# Machine-learning estimates for materials that may not exist (not calculations)

At the ML-r²SCAN level, BaIn<sub>2</sub>Se<sub>4</sub> (I4/m, No. 87) shows a Pugh ratio (K/G) of 1.75. At the ML-r2SCAN+rVV10 level, Sr5TiBi2S (P4/mmm) shows a Pugh ratio (K/G) of 1.64. At the ML-r²SCAN level, Ca<sub>3</sub>La<sub>2</sub>EuSi<sub>3</sub>As<sub>6</sub>S<sub>22</sub> (R-3, No. 148) shows a Pugh ratio (K/G) of 2.12. According to ML-r²SCAN, SrYIr<sub>2</sub>Rh<sub>2</sub> (P4mm, No. 99) has a Pugh ratio (K/G) of 2.53. According to ML-r²SCAN, Zn<sub>5</sub>PdP (P4/mmm, No. 123) has a Pugh ratio (K/G) of 3.13. According to ML-r²SCAN, ordered Zn<sub>4</sub>Si<sub>0.5</sub>Ge<sub>0.5</sub>Au<sub>4</sub> (P2/c, No. 13) has a Pugh ratio (K/G) of 5.65. According to ML-r²SCAN, La2MgCo2 (Cmmm) has a Pugh ratio (K/G) of 2.04. According to ML-r²SCAN, Ti3Pd2AuAl3 (P-62m) has a Pugh ratio (K/G) of 2.74. According to ML-r²SCAN, Sc<sub>2</sub>IrAg<sub>2</sub> (I4/mmm, No. 139) has a Pugh ratio (K/G) of 2.48. According to ML-r²SCAN, GaGe3 (P-6m2) has a Pugh ratio (K/G) of 1.73. At the ML-r²SCAN level, CaMnHf<sub>2</sub>Se<sub>6</sub> (P-1, No. 2) shows a Pugh ratio (K/G) of 1.63. According to ML-r²SCAN, Y2Zr3Co14P14Pd3 (P4mm) has a Pugh ratio (K/G) of 1.86. According to ML-r²SCAN, Ba5AlInRh3 (P4/m) has a Pugh ratio (K/G) of 3.15. According to ML-r²SCAN, HfTaSi<sub>2</sub> (P2<sub>1</sub>/m, No. 11) has a Pugh ratio (K/G) of 1.74. At the ML-r²SCAN level, Zr3Ni7B2 (P21/c) shows a Pugh ratio (K/G) of 2.29. At the ML-r²SCAN level, Sr2TaPt3Si4 (P-4m2) shows a Pugh ratio (K/G) of 2.46.